Estimated by a model fitted to DFT

Fddd Sc2Te3 (001) on top of F-43m ZnSe (110) by surrogate r²SCAN+rVV10 -> work of separation 0.92 J/m²
Fm-3m Rh2P (100) on top of R-3m Bi4Te3 (10-11) by surrogate r²SCAN+rVV10 (remark: this method failed a lab check: work of separation) -> work of separation 2.85 J/m²
Pm-3m HfRu (110) on top of P6/mmm TaB2 (10-11) by surrogate r²SCAN+rVV10 -> work of separation 3.65 J/m²
Pm-3m HfRu (100) on top of I-4 Cu2ZnSnSe4 (100) by surrogate r²SCAN+rVV10 (remark: this method failed a lab check: work of separation) -> work of separation 2.74 J/m²
Fm-3m YSb (100) on top of P63/mmc Be (0001) by surrogate r²SCAN+rVV10 -> work of separation 1.39 J/m²
Fm-3m SnTe (111) on top of I222 Ag2BaSnS4 (010) by surrogate r²SCAN+rVV10 -> work of separation 0.39 J/m²
P63/mmc PtSn (10-11) on top of P6/mmm VB2 (10-12) by surrogate r²SCAN+rVV10 -> work of separation 3.14 J/m²
P4/mmm TiAlN2(001) [rock salt (100)] on C2/m TiO(201) by surrogate r²SCAN+rVV10 -> work of separation 2.67 J/m²